1. interface of PbZrO3 with K0.5Na0.5Ta0.25Nb0.75O3 on a (001) LaGaO3 substrate: an ML model of a dielectric-dependent hybrid + SOC (remark: this method failed a lab check) valence-band offset (first layer minus the second layer) 1.1 eV
2. interface of Ca0.5Pb0.5Zr0.25Hf0.75O3 with CaSn0.5Hf0.5O3 on a (001) Hf0.5Pb0.5SnO3 substrate: an ML model of a dielectric-dependent hybrid + SOC (remark: this method failed a lab check) valence-band offset (first layer minus the second layer) 1.5 eV
3. interface of KNb0.5Ta0.5O3 with YLu0.5In0.5O3 on a (001) SrZrO3 substrate: an ML model of a dielectric-dependent hybrid + SOC (remark: this method failed a lab check) valence-band offset (first layer minus the second layer) 0.1 eV
4. interface of β-Al1.25In0.25Ga0.5O3 with β-Al0.75In0.5Ga0.75O3 on a (−201) β-Ga2O3 substrate: an ML model of a dielectric-dependent hybrid + SOC (remark: this method failed a lab check) valence-band offset (first layer minus the second layer) -0.4 eV
5. interface of LaLu0.75Sc0.25O3 with LaY0.25Lu0.75O3 on a (001) SrZr0.5Hf0.5O3 substrate: an ML model of a dielectric-dependent hybrid + SOC (remark: this method failed a lab check) valence-band offset (first layer minus the second layer) 0.0 eV
6. interface of Ag0.5K0.5TaO3 with Pb0.5Sr0.5SnO3 on a (001) PbHfO3 substrate: an ML model of a dielectric-dependent hybrid + SOC (remark: this method failed a lab check) valence-band offset (first layer minus the second layer) -0.1 eV
7. KNb0.75Sb0.25O3/BaSnO3 on Ba0.5Pb0.5Hf0.75Ge0.25O3(001): an ML model of a dielectric-dependent hybrid + SOC (remark: this method failed a lab check) valence-band offset (first layer minus the second layer) 0.5 eV
8. interface of La0.5Bi0.5Al0.75Sc0.25O3 with LaGaO3 on a (001) KTa0.5Nb0.5O3 substrate: an ML model of a dielectric-dependent hybrid + SOC (remark: this method failed a lab check) valence-band offset (first layer minus the second layer) 0.3 eV
9. interface of KNbO3 with PbSnO3 on a (001) K0.5Ag0.5NbO3 substrate: an ML model of a dielectric-dependent hybrid + SOC (remark: this method failed a lab check) valence-band offset (first layer minus the second layer) -0.4 eV
10. interface of AgNbO3 with BaZrO3 on a (001) SrTiO3 substrate: an ML model of a dielectric-dependent hybrid + SOC (remark: this method failed a lab check) valence-band offset (first layer minus the second layer) 1.1 eV
11. interface of SrSn0.25Zr0.75O3 with BaZrO3 on a (001) Y0.5Bi0.5ScO3 substrate: an ML model of a dielectric-dependent hybrid + SOC (remark: this method failed a lab check) valence-band offset (first layer minus the second layer) -0.2 eV
12. interface of Ba0.5Sr0.5Hf0.25Ti0.75O3 with Pb0.5Sr0.5SnO3 on a (001) BiSc0.75In0.25O3 substrate: an ML model of a dielectric-dependent hybrid + SOC (remark: this method failed a lab check) valence-band offset (first layer minus the second layer) -0.3 eV
13. interface of KNb0.5Ta0.5O3 with CaHfO3 on a (001) Ba0.5Pb0.5Zr0.5Ge0.5O3 substrate: an ML model of a dielectric-dependent hybrid + SOC (remark: this method failed a lab check) valence-band offset (first layer minus the second layer) 0.5 eV
14. interface of Pb0.5Ca0.5TiO3 with LaAlO3 on a (001) CaTiO3 substrate: an ML model of a dielectric-dependent hybrid + SOC (remark: this method failed a lab check) valence-band offset (first layer minus the second layer) 1.5 eV
15. interface of SrZrO3 with SrSnO3 on a (001) NdScO3 substrate: an ML model of a dielectric-dependent hybrid + SOC (remark: this method failed a lab check) valence-band offset (first layer minus the second layer) 0.1 eV
16. β-In0.5Ga1.5O3/β-Al0.5In0.5GaO3 on β-Ga2O3(−201): an ML model of a dielectric-dependent hybrid + SOC (remark: this method failed a lab check) valence-band offset (first layer minus the second layer) -0.1 eV
17. interface of β-In0.5Al1.5O3 with β-Al1.25In0.25Ga0.5O3 on a (001) β-Al1.25Ga0.75O3 substrate: an ML model of a dielectric-dependent hybrid + SOC (remark: this method failed a lab check) valence-band offset (first layer minus the second layer) 0.0 eV
18. interface of BiSc0.5Al0.5O3 with NaTaO3 on a (001) YInO3 substrate: an ML model of a dielectric-dependent hybrid + SOC (remark: this method failed a lab check) valence-band offset (first layer minus the second layer) 0.6 eV
19. interface of SrTi0.25Hf0.75O3 with LaLu0.5Sc0.5O3 on a (001) LaAl0.5Y0.5O3 substrate: an ML model of a dielectric-dependent hybrid + SOC (remark: this method failed a lab check) valence-band offset (first layer minus the second layer) -0.6 eV
20. BaSnO3/SrHfO3 on SrZrO3(001): an ML model of a dielectric-dependent hybrid + SOC (remark: this method failed a lab check) valence-band offset (first layer minus the second layer) 0.0 eV
21. interface of Ba0.5Pb0.5Hf0.5Ti0.5O3 with SrZrO3 on a (001) LaScO3 substrate: an ML model of a dielectric-dependent hybrid + SOC (remark: this method failed a lab check) valence-band offset (first layer minus the second layer) 1.0 eV
22. interface of β-In0.5Al0.5GaO3 with β-AlGaO3 on a (010) β-Al0.75Ga1.25O3 substrate: an ML model of a dielectric-dependent hybrid + SOC (remark: this method failed a lab check) valence-band offset (first layer minus the second layer) 0.3 eV
23. interface of KNbO3 with SrTi0.75Hf0.25O3 on a (001) NdScO3 substrate: an ML model of a dielectric-dependent hybrid + SOC (remark: this method failed a lab check) valence-band offset (first layer minus the second layer) 0.1 eV
24. interface of SrTiO3 with KNb0.75Ta0.25O3 on a (001) SrSnO3 substrate: an ML model of a dielectric-dependent hybrid + SOC (remark: this method failed a lab check) valence-band offset (first layer minus the second layer) 0.2 eV
25. β-Al0.25In0.25Ga1.5O3/β-Al1.25Ga0.75O3 on β-Al1.5In0.5O3(001): an ML model of a dielectric-dependent hybrid + SOC (remark: this method failed a lab check) valence-band offset (first layer minus the second layer) 0.2 eV
26. LaScO3/K0.5Ag0.5TaO3 on PrScO3(001): an ML model of a dielectric-dependent hybrid + SOC (remark: this method failed a lab check) valence-band offset (first layer minus the second layer) -0.3 eV
27. interface of LaSc0.5Ga0.5O3 with LaSc0.5Al0.5O3 on a (001) SrTiO3 substrate: an ML model of a dielectric-dependent hybrid + SOC (remark: this method failed a lab check) valence-band offset (first layer minus the second layer) 0.0 eV
28. interface of β-In0.5Al1.5O3 with β-Ga0.75Al1.25O3 on a (010) β-Al1.5In0.25Ga0.25O3 substrate: an ML model of a dielectric-dependent hybrid + SOC (remark: this method failed a lab check) valence-band offset (first layer minus the second layer) -0.1 eV
29. KTaO3/La0.5Y0.5Al0.25Lu0.75O3 on LaScO3(001): an ML model of a dielectric-dependent hybrid + SOC (remark: this method failed a lab check) valence-band offset (first layer minus the second layer) -0.3 eV
30. interface of Bi0.5La0.5ScO3 with Ba0.5Sr0.5Hf0.25Ti0.75O3 on a (001) BaTiO3 substrate: an ML model of a dielectric-dependent hybrid + SOC (remark: this method failed a lab check) valence-band offset (first layer minus the second layer) 0.8 eV
31. interface of PbGeO3 with Na0.5K0.5SbO3 on a (001) KNbO3 substrate: an ML model of a dielectric-dependent hybrid + SOC (remark: this method failed a lab check) valence-band offset (first layer minus the second layer) 1.3 eV
32. interface of BaTiO3 with BiY0.5Al0.5O3 on a (001) BaZr0.5Sn0.5O3 substrate: an ML model of a dielectric-dependent hybrid + SOC (remark: this method failed a lab check) valence-band offset (first layer minus the second layer) -0.2 eV